According to ML-r2SCAN, a (100) slab of Sc2Nb3Si3 [Amm2, No. 38] has a surface energy of 2.00 J/m2.
At the ML-r2SCAN level, a (010) slab of Ta6Cr5Hg2 [Amm2, No. 38] shows a work function of 4.41 eV.
According to ML-HSE06 + spin-orbit coupling, the In0.125Al0.8125Ga0.0625As0.4375P0.5625/AlAs0.5P0.5 heterojunction, (001) orientation, at the in-plane lattice constant of AlAs0.5P0.5 (remark: this method failed a lab check) has an electron barrier from the first layer into the second of -0.09 eV.
At the ML-r2SCAN level, a (02-21) slab of AcY8PaPd2O18 [R3m, No. 160] shows an ionization energy of 4.80 eV.
At the ML-r²SCAN+rVV10 level, KSrTi2O6 [P-4m2] shows an energy of formation of -3.05 eV/atom.
According to ML-r2SCAN, Mg8VBIrPd [P4/mmm, No. 123] has a plasma frequency of 3.23 eV.
According to ML-r²SCAN with HSE06's shift, (Na2O)0.276(SiO2)0.507(Al2O3)0.216 glass (remark: a learned potential made the glass; this method failed a lab check) has an estimated Tauc gap of 5.60 eV.
At the ML-r²SCAN+rVV10 with HSE06 band edges level, F on Se's site in GaSe [P63/mmc] (in the growth that favours it most) (remark: further charges may be stable) shows a formation energy with Fermi level in mid gap of 1.66 eV.